Estimated by a model fitted to DFT

{"formula": "wurtzite AlN", "sg": "P63mc", "case": "P on Al's site next to Sc on Al's site", "xc": "estimated HSE06", "remark": "shallow levels aren't counted", "(2+/0) transition level above the valence band [eV]": 3.76}
{"formula": "wurtzite beryllia", "sg": "P63mc", "case": "Mg–Co complex (Mg_{Be}–Co_{i})", "xc": "ML-predicted HSE06", "remark": "shallow levels aren't counted", "(-/3-) transition level above the valence band [eV]": 9.01}
{"formula": "2H-tungsten diselenide", "case": "Al–Sr complex (Al_{W}–Sr_{W})", "xc": "ML-HSE06", "remark": "shallow levels aren't counted", "(-/2-) double acceptor level above the valence band [eV]": 0.75}
{"formula": "α-quartz silicon dioxide", "case": "As–Mg complex (As_{O}–Mg_{Si})", "xc": "ML-estimated HSE06", "remark": "shallow levels aren't counted", "(-/2-) double acceptor level above the valence band [eV]": 5.6}
{"formula": "ferroelectric orthorhombic hafnia", "case": "Re–Si complex (Re_{Hf}–Si_{Hf})", "xc": "estimated HSE06", "remark": "shallow levels aren't counted", "(5-/6-) transition level above the valence band [eV]": 5.76}
{"formula": "c-boron nitride", "case": "Re–W complex (Re_{B}–W_{B})", "xc": "surrogate HSE06", "remark": "shallow levels aren't counted", "(+/0) donor level above the valence band [eV]": 3.85}
{"formula": "beta-gallium(III) oxide", "case": "Na at an interstitial site adjacent to vanadium at an interstitial site", "xc": "surrogate HSE06", "remark": "shallow levels aren't counted", "(4+/3+) transition level above the valence band [eV]": 1.62}
{"formula": "HfZrO4", "sg": "Pc", "case": "P on O's site next to interstitial O, an ordered alloy", "xc": "surrogate HSE06", "remark": "shallow levels aren't counted", "(3+/+) transition level above the valence band [eV]": 2.85}